Estimated by a model fitted to DFT

ML-predicted r²SCAN+rVV10 predicts that the cubic SrN$_{2}$O$_{6}$(100)/rhombohedral LaAlO$_{3}$(01$\bar{1}$2) interface has a work of separation of 1.1 J/m².
ML-predicted r²SCAN+rVV10 gives the tetragonal TiAl$_{3}$(101)/cubic Nb$_{3}$Ge(111) interface a work of separation of 3.9 J/m².
ML-predicted r²SCAN+rVV10 gives the double perovskite Ca$_{3}$WO$_{6}$(001)/antiperovskite Na$_{3}$OCl(100) interface a work of separation of 1.2 J/m².
ML-predicted r²SCAN+rVV10 gives the C15 YRh$_{2}$(100)/fluorite-type PtIn$_{2}$(111) interface a work of separation of 2.7 J/m².
ML-predicted r²SCAN+rVV10 predicts that the cubic PbSe(100)/orthorhombic RuAs$_{2}$(101) interface has a work of separation of 1.2 J/m².
ML-predicted r²SCAN+rVV10 gives the bcc Mo(100)/cubic ZnS(110) interface (remark: this method failed a lab check: work of separation) a work of separation of 2.3 J/m².
ML-predicted r²SCAN+rVV10 gives the fcc Al(100)/tetragonal LaCuOS(101) interface (remark: this method failed a lab check: work of separation) a work of separation of 1.1 J/m².